# Surrogate-model predictions for known or invented materials

ML-r2SCAN meta-GGA run on amorphous ZrO2/RhZr interface (remark: a learned potential made the glass) finished: ideal work of separation with unrelaxed surfaces = 3.53 J m⁻²
ML-r2SCAN meta-GGA run on Ag3Ni on amorphous Al2O3 (remark: a learned potential made the glass) finished: ideal work of separation with unrelaxed surfaces = 0.63 J m⁻²
ML-r2SCAN meta-GGA run on Be3Ru on amorphous HfO2 (remark: a learned potential made the glass) finished: ideal work of separation with unrelaxed surfaces = 3.53 J m⁻²
ML-r2SCAN meta-GGA run on crystalline IrTa on amorphous HfSiO4 with 7 O/nm² between them (remark: a learned potential made the glass) finished: ideal work of separation with unrelaxed surfaces = 1.69 J m⁻²
ML-r2SCAN meta-GGA run on amorphous ZrO2/AlCr interface (remark: a learned potential made the glass) finished: ideal work of separation with unrelaxed surfaces = 2.15 J m⁻²
ML-r2SCAN meta-GGA run on crystalline Zr3MoC4 on amorphous Al2O3 (remark: a learned potential made the glass) finished: ideal work of separation with unrelaxed surfaces = 1.41 J m⁻²
ML-r2SCAN meta-GGA run on crystalline TaTiN2 on amorphous HfO2 with 2 O/nm² between them (remark: a learned potential made the glass) finished: ideal work of separation with unrelaxed surfaces = 3.55 J m⁻²
ML-r2SCAN meta-GGA run on amorphous Al2O3/CaRh interface (remark: a learned potential made the glass) finished: ideal work of separation with unrelaxed surfaces = 2.16 J m⁻²